According to ML-HSE06, hexagonal Fr₅Be₂Hg₃As₅ (P6₃/mmc) has an estimated band gap of 0.95 eV.